This document contains no calculations or measurements, only machine-learned estimates of what each named method would give. Some random noise has been added.

Applied to the complex formed by a tantalum atom occupying a gallium lattice site and a boron atom occupying a gallium lattice site in gallium antimonide-I, estimated HSE06 gives the binding energy (positive if they attract) (between neutral defects) as 0.7 eV.
System: P on C's site next to interstitial Ta in 3C-SiC (F-43m); functional: estimated HSE06; binding energy of the complex (isolated defects minus complex) for neutral defects: 0.24 eV.
Entry for Bi on O's site next to C on O's site in wurtzite BeO (P63mc): estimated HSE06 association energy (neutral defects, positive = bound) = about 4.51 eV.
When As on Ga's site next to H on N's site in wurtzite GaN (P63mc) is treated with estimated HSE06, the complex binding energy (neutral defects, isolated defects minus complex) is 2.83 eV.
What does estimated HSE06 give for the complex binding energy for neutral defects (energy released on pairing) of a complex of B in an interstitial position and an O-site vacancy (B_i–V_O) in C-type Sc2O3? 1.3 eV.
In estimated HSE06, the binding energy (positive if they attract) (between neutral defects) associated with Fe on Sn's site next to Se on O's site in rutile SnO2 (P42/mnm) is about 1.30 eV.
